Machine-learning estimates, not calculations

{"formula": "hafnium(0001) coating on CrB-type vanadium monoboride (111)", "xc": "ML-predicted r2SCAN+rVV10", "remark": "this method has passed no lab check, and failed one on pairs that react", "interface separation energy [J/m²]": 4.64}